Estimates for ideal, clean interfaces

{"compound": "Os(10-10) on top of Cu3Al(001)", "method": "estimated r2SCAN+rVV10", "work of interfacial separation [J/m^2]": 4.13}
{"compound": "ScS(100) on top of LaZn(110)", "method": "estimated r2SCAN+rVV10", "work of interfacial separation [J/m^2]": 1.24}
{"compound": "HfC(100) on top of ScAuSn(100)", "method": "estimated r2SCAN+rVV10", "remark": "this method failed a lab check: work of separation", "work of interfacial separation [J/m^2]": 1.42}
{"compound": "LaSe(100) on top of Cr3C2(001)", "method": "estimated r2SCAN+rVV10", "work of interfacial separation [J/m^2]": 2.06}
{"compound": "MoO3(100) on top of ZrSe3(001)", "method": "estimated r2SCAN+rVV10", "work of interfacial separation [J/m^2]": 0.25}
{"compound": "TiTc(100) on top of Nb5Se4(110)", "method": "estimated r2SCAN+rVV10", "work of interfacial separation [J/m^2]": 2.56}
{"compound": "Pnma Ni2Ge(100) on Fm-3m CoSi2(110)", "method": "estimated r2SCAN+rVV10", "work of interfacial separation [J/m^2]": 2.99}
{"compound": "NbAs(001) on top of TaNi2(001)", "method": "estimated r2SCAN+rVV10", "work of interfacial separation [J/m^2]": 4.36}
{"compound": "Pm-3m LuMg(110) on F-43m TiPtGe(110)", "method": "estimated r2SCAN+rVV10", "remark": "this method failed a lab check: work of separation", "work of interfacial separation [J/m^2]": 3.15}
{"compound": "bcc W(110) on top of Pd3B(010)", "method": "estimated r2SCAN+rVV10", "work of interfacial separation [J/m^2]": 4.23}
{"compound": "P63/m Nb3Te4(10-10) on Fd-3m MgCu2(100)", "method": "estimated r2SCAN+rVV10", "work of interfacial separation [J/m^2]": 1.33}
{"compound": "I4/mmm VNi3(101) on Fddd BaAu2P4(001)", "method": "estimated r2SCAN+rVV10", "remark": "this method failed a lab check: work of separation", "work of interfacial separation [J/m^2]": 3.88}
{"compound": "bcc W(111) on top of Ta2Si(101)", "method": "estimated r2SCAN+rVV10", "work of interfacial separation [J/m^2]": 5.14}
{"compound": "Cu2SnTe3(121) on top of RbCaF3(110)", "method": "estimated r2SCAN+rVV10", "remark": "this method failed a lab check: work of separation", "work of interfacial separation [J/m^2]": 0.44}
{"compound": "R-3 Mo3Te4(01-12) on Fd-3m Ca2Ta2O7(110)", "method": "estimated r2SCAN+rVV10", "remark": "this method failed a lab check: work of separation", "work of interfacial separation [J/m^2]": 0.56}
{"compound": "TaS2(0001) on top of YB2(11-20)", "method": "estimated r2SCAN+rVV10", "work of interfacial separation [J/m^2]": 1.99}
{"compound": "Xe(100) on top of cubic CdS(110)", "method": "estimated r2SCAN+rVV10", "work of interfacial separation [J/m^2]": 0.15}
{"compound": "Fd-3m PrPt2(100) on Pnma Cr3C2(001)", "method": "estimated r2SCAN+rVV10", "work of interfacial separation [J/m^2]": 3.86}
{"compound": "Au(111)/CaWO4(112)", "method": "estimated r2SCAN+rVV10", "remark": "this method failed a lab check: a work of adhesion's change between two substrates", "work of separation (WoS) [J/m^2]": 0.49}
{"compound": "Fd-3m ZnRh2O4(100) on Fd-3m ZnGa2O4(100)", "method": "estimated r2SCAN+rVV10", "work of interfacial separation [J/m^2]": 4.83}
{"compound": "SrRuO3(010) on top of TiAl3(001)", "method": "estimated r2SCAN+rVV10", "work of interfacial separation [J/m^2]": 4.83}
{"compound": "CoGe(110) on top of YN(100)", "method": "estimated r2SCAN+rVV10", "remark": "this method failed a lab check: work of separation", "work of interfacial separation [J/m^2]": 1.6}
{"compound": "PtGe2(110) on top of hexagonal NbN(10-10)", "method": "estimated r2SCAN+rVV10", "work of interfacial separation [J/m^2]": 1.22}
{"compound": "P6/mmm AlB2(10-11) on P21/c Co2Al9(011)", "method": "estimated r2SCAN+rVV10", "work of interfacial separation [J/m^2]": 2.64}
{"compound": "Zr5Si3(10-10) on top of Y2C3(100)", "method": "estimated r2SCAN+rVV10", "work of interfacial separation [J/m^2]": 2.71}
{"compound": "CaPdF6(01-12) on top of YScO3(001)", "method": "estimated r2SCAN+rVV10", "work of interfacial separation [J/m^2]": 1.5}
{"compound": "WN(0001) on top of Mg2SiO4(100)", "method": "estimated r2SCAN+rVV10", "remark": "this method failed a lab check: work of separation", "work of interfacial separation [J/m^2]": 1.57}
{"compound": "P63/mmc Mg(0001) on P-6m2 WC(11-20)", "method": "estimated r2SCAN+rVV10", "work of interfacial separation [J/m^2]": 2.54}
{"compound": "Fm-3m LiI(100) on Fd-3m ZnFe2O4(100)", "method": "estimated r2SCAN+rVV10", "work of interfacial separation [J/m^2]": 1.14}
{"compound": "Ba3V2O8(01-12) on top of AlP(110)", "method": "estimated r2SCAN+rVV10", "work of interfacial separation [J/m^2]": 1.26}
{"compound": "I4/mcm Mo2B(101) on Fm-3m Ar(111)", "method": "estimated r2SCAN+rVV10", "remark": "this method failed a lab check: work of separation", "work of interfacial separation [J/m^2]": 0.22}
{"compound": "Pm-3m SrMg(110) on Pnnm FeAs2(010)", "method": "estimated r2SCAN+rVV10", "remark": "this method failed a lab check: work of separation", "work of interfacial separation [J/m^2]": 1.7}